Machine-learning estimates, not calculations

We ran ML-r2SCAN+rVV10 on TaB(111) [Cmcm] grown on Y2BiO2(101) [I4/mmm] and found that its work of separation is 1.98 J/m².
When Ni3Ge(100) [Pm-3m] grown on ZrO2(101) [P42/nmc] is calculated with ML-r2SCAN+rVV10 (remark: this method failed a lab check: work of separation), the work of separation is 1.94 J/m².
When Rb2O(111) [Fm-3m] grown on MoS2(0001) [P63/mmc] is calculated with ML-r2SCAN+rVV10, the work of separation is 0.43 J/m².
When Re(0001) [P63/mmc] grown on W5Si3(100) [I4/mcm] is calculated with ML-r2SCAN+rVV10, the work of separation is 3.71 J/m².
We ran ML-r2SCAN+rVV10 on TiGe2(010) [Fddd] grown on Mg2Si(111) [Fm-3m] (remark: this method failed a lab check: work of separation) and found that its work of separation is 1.03 J/m².
When La(0001) [P63/mmc] grown on TiIr3(110) [Pm-3m] is calculated with ML-r2SCAN+rVV10, the work of separation is 4.4 J/m².
We ran ML-r2SCAN+rVV10 on BAs(110) [F-43m] grown on Ba2ZrS4(001) [I4/mmm] and found that its work of separation is 0.74 J/m².
We ran ML-r2SCAN+rVV10 on YSi2(001) [I41/amd] grown on Cr3C2(001) [Pnma] and found that its work of separation is 4.04 J/m².
We ran ML-r2SCAN+rVV10 on P63/mmc Tc(10-11) on Fm-3m Pt(100) and found that its work of separation is 5.57 J/m².
When Ba2SnO4(001) [I4/mmm] grown on Ge(111) [Fd-3m] is calculated with ML-r2SCAN+rVV10, the work of separation is 0.67 J/m².
We ran ML-r2SCAN+rVV10 on ZrPtGe(100) [Pnma] grown on SrPd2(100) [Fd-3m] and found that its work of separation is 3.03 J/m².
When TaRu(101) [P4/mmm] grown on HfGe2(010) [Cmcm] is calculated with ML-r2SCAN+rVV10, the work of separation is 3.67 J/m².
We ran ML-r2SCAN+rVV10 on V(100) [Im-3m] grown on SiC2N4(100) [Pn-3m] (remark: this method failed a lab check: work of separation) and found that its work of separation is 2.9 J/m².
When Pm-3m TiTc(110) on P6/mmm SrPd5(10-10) is calculated with ML-r2SCAN+rVV10, the work of separation is 4.33 J/m².
When InGaAs2(100) [P-4m2] [zincblende (110)] grown on CuAlTe2(001) [I-42d] is calculated with ML-r2SCAN+rVV10, the work of separation is 0.79 J/m².
We ran ML-r2SCAN+rVV10 on TiAl3(001) [I4/mmm] grown on ZrTe(11-20) [P-6m2] and found that its work of separation is 2.22 J/m².
We ran ML-r2SCAN+rVV10 on Ca(001) on CaO(110) (rock salt structure) (remark: this method failed a lab check: a work of adhesion's change between two substrates) and found that its work of separation is 1.36 J/m².
When I-4 InPS4(100) on P42/mnm GeO2(100) is calculated with ML-r2SCAN+rVV10, the work of separation is 0.23 J/m².
When Rh(111) [Fm-3m] grown on Ir3Si(110) [I4/mcm] is calculated with ML-r2SCAN+rVV10, the work of separation is 5.05 J/m².
We ran ML-r2SCAN+rVV10 on Im-3m Na(100) on P42/mnm IrO2(100) and found that its work of separation is 2.71 J/m².
We ran ML-r2SCAN+rVV10 on Cr3C2(101) [Pnma] grown on GeO2(100) [P42/mnm] (remark: this method failed a lab check: work of separation) and found that its work of separation is 2.68 J/m².
We ran ML-r2SCAN+rVV10 on Sr2SnS4(100) [Ama2] grown on RuIn3(101) [P42/mnm] and found that its work of separation is 1.05 J/m².
When HfSi2(010) [Cmcm] grown on ZrSi(010) [Cmcm] is calculated with ML-r2SCAN+rVV10, the work of separation is 4.05 J/m².
When P63/mmc V2AlC(0001) on R-3c Ga2O3(0001) is calculated with ML-r2SCAN+rVV10 (remark: this method failed a lab check: work of separation), the work of separation is 3.41 J/m².
We ran ML-r2SCAN+rVV10 on YPt3(100) [Pm-3m] grown on ZnF2(100) [P42/mnm] (remark: this method failed a lab check: work of separation) and found that its work of separation is 1.4 J/m².
We ran ML-r2SCAN+rVV10 on Pm-3m SrTl(110) on Pnnm CrB4(100) and found that its work of separation is 2.35 J/m².
We ran ML-r2SCAN+rVV10 on TiB2(0001) [P6/mmm] grown on 6H SiC(10-10) (remark: this method failed a lab check: work of separation) and found that its work of separation is 5.85 J/m².
When the Cu(001)/PdSi(011) interface is calculated with ML-r2SCAN+rVV10 (remark: this method has passed no lab check, and failed one on pairs that react), the work of separation is 2.8 J/m².
We ran ML-r2SCAN+rVV10 on LuS(100) [Fm-3m] grown on PdCu3(100) [Pm-3m] and found that its work of separation is 2.69 J/m².
We ran ML-r2SCAN+rVV10 on TiSi2(010) [Cmcm] grown on FeAs2(010) [Pnnm] (remark: this method failed a lab check: work of separation) and found that its work of separation is 2.4 J/m².
We ran ML-r2SCAN+rVV10 on Rh(111) [Fm-3m] grown on BiPO4(0001) [P3121] (remark: this method failed a lab check: work of separation) and found that its work of separation is 1.08 J/m².
We ran ML-r2SCAN+rVV10 on P-6m2 WC(10-10) on Pa-3 PdSb2(100) and found that its work of separation is 1.82 J/m².